monoclinic Ba2Mg3O5 (space group C2/m) by ML-r2SCAN -> formation energy from the elements -2.8 eV atom⁻¹
tetragonal Ba3Lu2O5Cl2 (space group I4/mmm) by ML-r2SCAN -> formation energy from the elements -3.4 eV atom⁻¹